{"formula": "TiAl(110) (P4/mmm) on top of MgS(100) (Fm-3m)", "xc": "ML-r2SCAN+rVV10 with HSE06 band edges", "remark": "this method failed a lab check", "electron barrier [eV]": 0.91}